# Values estimated by a neural network for real and hypothetical materials (not simulated directly)

Within ML-HSE06, monoclinic Br8 Np1 Pb2 Rb1 [No. 10] is found to have a predicted band gap of 3.22 eV.

hexagonal Al1 La3 Ni1 S7 [No. 173] was studied in ML-r2SCAN, where its hole mass equals 3.4 m_e.

Within ML-r2SCAN+U+rVV10, monoclinic Cl6 Cs2 Sr1 Y1 [No. 12] is found to have an electron effective mass of 1.15 m_e.

Sn–In–Ge–S glass (26 at.% Sn, 14 at.% In, 14 at.% Ge and 46 at.% S) was studied in ML-r2SCAN with HSE06's shift (remark: a learned potential made the glass; this method failed a lab check), where its predicted Tauc gap equals 0.78 eV.